Learned estimates of DFT results (not simulated directly)

## CoCrNbO7 in P2
ML-DD-r2SCANH with spin-orbit coupling results
lowest direct band-to-band transition energy minus band gap in DD-r2SCANH: 0.043 eV

## CsGa3(ZrO3)2F6 in P63mc, No. 186
ML-DD-r2SCANH with spin-orbit coupling results
lowest direct band-to-band transition energy minus band gap in DD-r2SCANH: 0.020 eV

## K2Ba6Se2O23 in P21/c, No. 14
ML-DD-r2SCANH with spin-orbit coupling results
lowest direct band-to-band transition energy minus band gap in DD-r2SCANH: 0.000 eV

## In2AlAsP2 in Cc, No. 9
ML-DD-r2SCANH with spin-orbit coupling results
lowest direct band-to-band transition energy minus band gap in DD-r2SCANH: 0.000 eV